Formula; Theory; Remark; Effective work function [eV]
crystalline Re3Cr on amorphous ZrO2 with 2 O/nm² between them; ML-r²SCAN; "a learned potential made the glass; this method failed a lab check"; 4.30
Nb3Lu deposited on a-ZrO2; ML-r²SCAN; "a learned potential made the glass; this method failed a lab check"; 3.66
MnSi3 deposited on a-ZrO2; ML-r²SCAN; "a learned potential made the glass; this method failed a lab check"; 3.90
Sc3Ir deposited on a-ZrO2, with 4.5 O/nm² at the interface; ML-r²SCAN; "a learned potential made the glass; this method failed a lab check"; 3.50
Tl3Ir deposited on a-HfSiO4; ML-r²SCAN; "a learned potential made the glass; this method failed a lab check"; 4.03
AuNi deposited on a-SiO2; ML-r²SCAN; "a learned potential made the glass; this method failed a lab check"; 4.67
Be3Hf on amorphous HfO2; ML-r²SCAN; "a learned potential made the glass; this method failed a lab check"; 3.57
crystalline NbTaC2 deposited on a-Al2O3, with 7 O/nm² at the interface; ML-r²SCAN; "a learned potential made the glass; this method failed a lab check"; 4.53
crystalline NbN deposited on a-HfO2, with 4.5 O/nm² at the interface; ML-r²SCAN; "a learned potential made the glass; this method failed a lab check"; 4.88
Sr3Cr deposited on a-HfSiO4; ML-r²SCAN; "a learned potential made the glass; this method failed a lab check"; 3.66
Ir3Zn deposited on a-Al2O3; ML-r²SCAN; "a learned potential made the glass; this method failed a lab check"; 4.54
HfPd deposited on a-HfSiO4; ML-r²SCAN; "a learned potential made the glass; this method failed a lab check"; 4.04
Ag3Mo deposited on a-HfO2; ML-r²SCAN; "a learned potential made the glass; this method failed a lab check"; 4.01
largely disordered Y3Mo deposited on a-HfSiO4; ML-r²SCAN; "a learned potential made the glass; this method failed a lab check"; 3.65
Ni3Os deposited on a-ZrO2; ML-r²SCAN; "a learned potential made the glass; this method failed a lab check"; 4.38
largely disordered NbZn deposited on a-ZrO2; ML-r²SCAN; "a learned potential made the glass; this method failed a lab check"; 3.77
La3Ir deposited on a-ZrO2, with 2 O/nm² at the interface; ML-r²SCAN; "a learned potential made the glass; this method failed a lab check"; 3.50
largely disordered Ca3Sc deposited on a-HfO2; ML-r²SCAN; "a learned potential made the glass; this method failed a lab check"; 3.27
Pb3Ba on amorphous ZrO2 with 7 O/nm² between them; ML-r²SCAN; "a learned potential made the glass; this method failed a lab check"; 4.36
crystalline Hf3AlC4 deposited on a-Al2O3; ML-r²SCAN; "a learned potential made the glass; this method failed a lab check"; 3.65
crystalline Zr3WN4 deposited on a-Al2O3; ML-r²SCAN; "a learned potential made the glass; this method failed a lab check"; 4.51
TaRe deposited on a-ZrO2; ML-r²SCAN; "a learned potential made the glass; this method failed a lab check"; 3.98
AlMo deposited on a-HfO2, with 4.5 O/nm² at the interface; ML-r²SCAN; "a learned potential made the glass; this method failed a lab check"; 3.88
largely disordered Au3Al deposited on a-Al2O3; ML-r²SCAN; "a learned potential made the glass; this method failed a lab check"; 4.46